Estimates, from a fitted model

Table. ML-estimated highest phonon frequency [THz].
CdSe0.55S0.45: 8.30
ordered Mg0.2Hg0.8Se: 8.20
HgBa2Ge3: 5.96
Sc8Se3O9: 16.9
ZnAsSe3 (R-3): 9.03
Cd3CaCs2S5: 10.1
VIn2O4: 21.0
FeMg2I6 (Fm-3m, No. 225): 7.49